Machine-learning estimates, not calculations

ML-r2SCAN+rVV10 predicts that fcc Pt (100) grown on orthorhombic V6Si5 (010) has a separation work of 5.44 J/m².
ML-r2SCAN+rVV10 predicts that cubic TmAu (110) grown on orthorhombic LaYO3 (100) (remark: this method failed a lab check: work of separation) has a separation work of 1.78 J/m².
ML-r2SCAN+rVV10 gives a Ni (001) coating on MgO (110) (remark: this method failed a lab check: a work of adhesion's change between two substrates) an ideal work of separation (W_sep) of 2.36 J/m².
ML-r2SCAN+rVV10 predicts that hexagonal MnSb (10-10) grown on tetragonal Ta3B2 (100) has a separation work of 2.99 J/m².
ML-r2SCAN+rVV10 gives zinc-blende ZnTe (110) grown on rhombohedral B (10-11) a separation work of 1.66 J/m².
ML-r2SCAN+rVV10 predicts that rhombohedral LiPb (11-20) grown on α-CdP2 (100) (remark: this method failed a lab check: work of separation) has a separation work of 0.9 J/m².
ML-r2SCAN+rVV10 gives thortveitite-type In2Si2O7 (110) grown on tetragonal CuGaSe2 (101) a separation work of 0.62 J/m².
ML-r2SCAN+rVV10 gives perovskite KTaO3 (110) grown on rhombohedral NaLuS2 (10-14) a separation work of 0.82 J/m².